Machine-learning estimates, not calculations

beta-gallia (C2/m, No. 12), interstitial K paired with interstitial F by surrogate HSE06 (remark: shallow levels aren't counted) -> (0/+) charge transition level above the VBM 0.9 eV
aluminium nitride, interstitial N paired with interstitial C by ML-HSE06 -> pairing energy (C_{i}⁰ + N_{i}⁰ → (C_{i}–N_{i})⁰, energy cost of separating the pair) 2.58 eV
3C-carborundum (F-43m, No. 216), Be replacing C paired with Al replacing Si by ML-HSE06 (remark: shallow levels aren't counted) -> (0/+) charge transition level above the VBM 0.4 eV
C (Fd-3m), Ag on C's site next to Ge on C's site by surrogate HSE06 -> pairing energy (E_F at the CBM, energy cost of separating the pair) -1.25 eV
2H-MoS2 (P63/mmc), Ca on Mo's site next to N on S's site by ML-HSE06 -> pairing energy (Ca_{Mo}²⁻ + N_{S}⁻ → (Ca_{Mo}–N_{S})³⁻, energy cost of separating the pair) -0.55 eV
monoclinic hafnium dioxide, Mo replacing Hf paired with As replacing Hf by ML-HSE06 -> pairing energy (As_{Hf}⁻ + Mo_{Hf}⁰ → (As_{Hf}–Mo_{Hf})⁻, energy cost of separating the pair) 0.11 eV
bixbyite yttrium(III) oxide, Zn replacing Y paired with N replacing O by ML-predicted HSE06 (remark: shallow levels aren't counted) -> (-/+) charge transition level above the VBM 2.45 eV
zircon-type ZrSiO4 (I4_1/amd, No. 141), Sb diffusing interstitially, q = -1 by ML-HSE06 -> migration barrier 0.51 eV
garnet Y3Al5O12 (Ia-3d, No. 230), Re diffusing interstitially, q = +3 by ML-predicted HSE06 -> migration barrier 1.49 eV
hexagonal lanthanum(III) oxide, Ga replacing La paired with B replacing La by ML-estimated HSE06 -> pairing energy (B_{La}²⁺ + Ga_{La}⁺ → (B_{La}–Ga_{La})³⁺, energy cost of separating the pair) 0.53 eV
wurtzite GaN (P63mc), P on Ga's site next to interstitial H by ML-predicted HSE06 -> pairing energy (E_F at the CBM, energy cost of separating the pair) 1.5 eV
elemental silicon, interstitial Co paired with a substitutional Ag impurity by estimated HSE06 (remark: shallow levels aren't counted) -> (-/0) charge transition level above the VBM 0.8 eV
rutile stannic oxide (P4_2/mnm, No. 136), interstitial Cl paired with In replacing Sn by estimated HSE06 -> pairing energy (E_F at midgap, energy cost of separating the pair) 0.76 eV
low quartz (silicon dioxide), I replacing O paired with Ga replacing Si by ML-predicted HSE06 (remark: shallow levels aren't counted) -> (+/2+) charge transition level below the CBM 6.99 eV
hafnium zirconate (Pc, No. 7), Ca replacing Hf paired with B replacing Hf, ordered alloy by surrogate HSE06 (remark: shallow levels aren't counted) -> (0/+) charge transition level above the VBM 0.84 eV
zinc-blende InP (F-43m), As on In's site next to O on P's site by ML-estimated HSE06 -> pairing energy (neutral defects, energy cost of separating the pair) 1.18 eV
monoclinic zirconium oxide (P2_1/c, No. 14), La replacing Zr paired with B replacing Zr by ML-predicted HSE06 (remark: shallow levels aren't counted) -> (-/0) charge transition level above the VBM 1.48 eV
zinc-blende SiGe (F-43m), Pt on Ge's site next to interstitial Na, an ordered alloy by estimated HSE06 -> pairing energy (Pt_{Ge}²⁻ + Na_{i}⁺ → (Pt_{Ge}–Na_{i})⁻, energy cost of separating the pair) 0.87 eV
sinoite (disilicon dinitride oxide), interstitial vanadium paired with W replacing Si by estimated HSE06 (remark: shallow levels aren't counted) -> (2-/-) charge transition level below the CBM 0.4 eV
CuAu-I ordered InGaAs2, In vacancy paired with Ta replacing Ga, ordered alloy by ML-HSE06 (remark: shallow levels aren't counted) -> (-/0) charge transition level above the VBM 0.38 eV
tetragonal strontium titanium oxide (I4/mcm, No. 140), Mo diffusing interstitially, q = +2 by surrogate HSE06 -> migration barrier 1.87 eV
theta-aluminium oxide, Mg replacing Al paired with Be replacing Al by ML-estimated HSE06 -> pairing energy (Be_{Al}⁰ + Mg_{Al}⁻ → (Be_{Al}–Mg_{Al})⁻, energy cost of separating the pair) 0.18 eV
wurtzite ZnO (P63mc), S on O's site next to interstitial F by ML-HSE06 -> pairing energy (S_{O}⁰ + F_{i}⁻ → (S_{O}–F_{i})⁻, energy cost of separating the pair) 0.15 eV
hexagonal boron nitride, antisite B on the N sublattice paired with As replacing N by surrogate HSE06 -> pairing energy (E_F at the VBM, energy cost of separating the pair) 1.63 eV
β-Si3N4 (P63/m), Cd on Si's site next to Hf on Si's site by ML-predicted HSE06 (remark: shallow levels aren't counted) -> (2-/-) charge transition level above the VBM 1.72 eV
bixbyite indium sesquioxide, O vacancy paired with As replacing In by estimated HSE06 -> pairing energy (E_F at midgap, energy cost of separating the pair) -0.82 eV
cubic calcium difluoride, Ge replacing Ca paired with Be replacing Ca by ML-predicted HSE06 -> pairing energy (neutral defects, energy cost of separating the pair) 0.82 eV
magnesia, Be replacing Mg paired with B replacing Mg by ML-predicted HSE06 (remark: shallow levels aren't counted) -> (-/0) charge transition level above the VBM 5.67 eV
indium gallium zinc oxide (P2/m, No. 10), W replacing Zn paired with Fe replacing Ga, ordered alloy by estimated HSE06 -> pairing energy (Fe_{Ga}⁰ + W_{Zn}⁴⁺ → (Fe_{Ga}–W_{Zn})⁴⁺, energy cost of separating the pair) -0.1 eV
germanium, vacancy-assisted diffusion of substitutional Re on Ge sites, q = +2 by surrogate HSE06 -> migration barrier 1.67 eV
cubic scandium(III) oxide (Ia-3, No. 206), Y replacing Sc paired with Ca replacing Sc by surrogate HSE06 (remark: shallow levels aren't counted) -> (0/+) charge transition level above the VBM 0.59 eV
zinc-blende ZnSe (F-43m), F on Se's site next to Si on Zn's site by ML-estimated HSE06 (remark: shallow levels aren't counted) -> (-/+) charge transition level above the VBM 2.34 eV